# Values estimated by a neural network for materials that may not exist

When tetragonal Rb3Eu2I2Br5 (I4/mmm, No. 139) is calculated with ML-r²SCAN+rVV10, the m_e* is 0.44 m_e.
When tetragonal CaYb2SbBr3 (P4/mmm, No. 123) is calculated with ML-r²SCAN+rVV10, the m_e* is 0.45 m_e.
We ran ML-r²SCAN+U on orthorhombic ordered Ba0.5Sr3.5MnTi3O12 (Amm2, No. 38) and found that its m_e* is 0.60 m_e.
When BeMnGa4Se8 (I4/m) is calculated with ML-r²SCAN+rVV10, the m_e* is 0.42 m_e.
We ran ML-r²SCAN+U on MnO(TeO4) (Pnma) and found that its m_e* is 1.56 m_e.
When SrGa(BO3)F2 (P-62c) is calculated with ML-r²SCAN, the m_e* is 0.50 m_e.
We ran ML-r²SCAN+rVV10 on Hg3GeSe2F6 (P-3m1) and found that its m_e* is 0.57 m_e.
We ran ML-r²SCAN on tetragonal CaScS2F (P4/nmm, No. 129) and found that its m_e* is 0.37 m_e.
When monoclinic Rb3NpF6 (P21/c, No. 14) is calculated with ML-r²SCAN, the m_e* is 0.52 m_e.
We ran ML-r²SCAN+rVV10 on SbLiSeS (R3m) and found that its m_e* is 0.272 m_e.
When monoclinic C15H22O2 (P21, No. 4) is calculated with ML-r²SCAN+rVV10, the m_e* is 7.7 m_e.
When RbCuCoO2 (P42bc) is calculated with ML-r²SCAN+U, the m_e* is 2.43 m_e.
We ran ML-r²SCAN on KBO2 (R-3m) and found that its m_e* is 0.56 m_e.
When trigonal Ga2AlBr6 (P-31m, No. 162) is calculated with ML-r²SCAN+rVV10, the m_e* is 1.43 m_e.
We ran ML-r²SCAN+U+rVV10 on CrSb2F12 (P-1) and found that its m_e* is 0.85 m_e.
We ran ML-r²SCAN+U+rVV10 on orthorhombic Tl3AgMn2Br8 (Cmc21, No. 36) and found that its m_e* is 1.14 m_e.